Estimated by a model fitted to DFT

estimated r²SCAN+rVV10 gives tetragonal TmOI(001) grown on orthorhombic AlInN2(110) [wurtzite (10-10)] a work of separation of 0.41 J/m².